Estimated by a model fitted to DFT

diamond-cubic Si, silicon-vacancy-assisted migration of silicon-site zirconium, q=0
functional: ML-r²SCAN
migration barrier: 2.25 eV

bixbyite In$_{2}$O$_{3}$, Cr$_{\mathrm{i}}$ diffusion, q=+2
functional: ML-r²SCAN
migration barrier: 1.05 eV

3C-SiC, silicon-vacancy-assisted migration of silicon-site niobium, q=-2
functional: surrogate r²SCAN
migration barrier: 3.78 eV

zinc-blende ZnTe, zinc-vacancy-assisted migration of zinc-site beryllium, q=-2
functional: ML-predicted r²SCAN
migration barrier: 1.42 eV

CaF2 (Fm-3m), Br migration by the interstitial mechanism, fluorite-type, charge -1
functional: estimated r²SCAN
migration barrier: 0.88 eV

bixbyite Sc$_{2}$O$_{3}$, Sb$_{\mathrm{i}}$ diffusion, q=+5
functional: ML-estimated HSE
migration barrier: 2.41 eV

ZnS (F-43m), La migration by the interstitial mechanism, zinc-blende, charge +3
functional: ML-HSE
migration barrier: 1.34 eV

rhombohedral LiTaO$_{3}$, Au$_{\mathrm{i}}$ diffusion, q=+3
functional: ML-estimated r²SCAN
migration barrier: 2.14 eV

rock-salt TaC, carbon-vacancy-assisted migration of carbon-site lithium
functional: ML-predicted r²SCAN
migration barrier: 3.77 eV

GeO2 (P42/mnm), Ga migration by the interstitial mechanism, rutile, charge +3
functional: ML-predicted r²SCAN
migration barrier: 0.29 eV

Y2O3 (Ia-3), Sr migration by the interstitial mechanism, bixbyite, charge +2
functional: estimated r²SCAN
migration barrier: 1.75 eV

wurtzite GaN, O$_{\mathrm{i}}$ diffusion, q=-2
functional: ML-estimated HSE
migration barrier: 2.11 eV

InP (F-43m), Ni migration by the interstitial mechanism, zinc-blende, charge +1
functional: ML-r²SCAN
migration barrier: 0.45 eV

LaAlO3 (R-3c), Sn migration by the interstitial mechanism, rhombohedral, charge +4
functional: surrogate r²SCAN
migration barrier: 2.26 eV

ordered ferroelectric HfZrO$_{4}$, P$_{\mathrm{i}}$ diffusion, q=+3
functional: ML-predicted r²SCAN
migration barrier: 1.45 eV

β-Si$_{3}$N$_{4}$, Sb$_{\mathrm{i}}$ diffusion, q=-1
functional: estimated r²SCAN
migration barrier: 0.31 eV

Ga2O3 (C2/m), Cd migration by the vacancy mechanism, β-phase, on Ga's site, paired with a vacancy of Ga, charge -4
functional: ML-predicted r²SCAN
migration barrier: 2.09 eV

cuprite Cu$_{2}$O, Ru$_{\mathrm{i}}$ diffusion, q=+4
functional: ML-HSE
migration barrier: 1.42 eV

tetragonal SnO, Fe$_{\mathrm{i}}$ diffusion, q=+2
functional: ML-r²SCAN
migration barrier: 0.69 eV

fluorite-type CoSi$_{2}$, cobalt-vacancy-assisted migration of cobalt-site lanthanum
functional: ML-r²SCAN
migration barrier: 2.93 eV

orthorhombic YF$_{3}$, Sn$_{\mathrm{i}}$ diffusion, q=0
functional: ML-r²SCAN
migration barrier: 0.7 eV

zinc-blende CdTe, P$_{\mathrm{i}}$ diffusion, q=+1
functional: estimated r²SCAN
migration barrier: 0.62 eV

Y3Al5O12 (Ia-3d), Ga migration by the interstitial mechanism, garnet, charge +3
functional: surrogate r²SCAN
migration barrier: 0.87 eV

corundum Al$_{2}$O$_{3}$, Co$_{\mathrm{i}}$ diffusion, q=0
functional: ML-estimated HSE
migration barrier: 1.66 eV

zinc-blende ZnSe, Ga$_{\mathrm{i}}$ diffusion, q=+1
functional: ML-predicted r²SCAN
migration barrier: 0.99 eV

monoclinic ZrO$_{2}$, Mo$_{\mathrm{i}}$ diffusion, q=0
functional: ML-estimated r²SCAN
migration barrier: 2.57 eV

Ge (Fd-3m), Hf migration by the interstitial mechanism, diamond-cubic, charge 0
functional: ML-estimated r²SCAN
migration barrier: 1.75 eV

zinc-blende AlAs, Ga$_{\mathrm{i}}$ diffusion, q=+1
functional: ML-predicted r²SCAN
migration barrier: 1.17 eV

ZrN (Fm-3m), Ag migration by the vacancy mechanism, rock-salt, on N's site, paired with a vacancy of N
functional: ML-predicted r²SCAN
migration barrier: 3.67 eV

C (Fd-3m), Sb migration by the vacancy mechanism, diamond-cubic, on C's site, paired with a vacancy of C, charge +1
functional: ML-predicted r²SCAN
migration barrier: 10.75 eV

SnO2 (P42/mnm), Cu migration by the vacancy mechanism, rutile, on Sn's site, paired with a vacancy of Sn, charge -6
functional: estimated HSE
migration barrier: 1.86 eV

rock-salt TiC, carbon-vacancy-assisted migration of carbon-site fluorine
functional: ML-predicted r²SCAN
migration barrier: 3.2 eV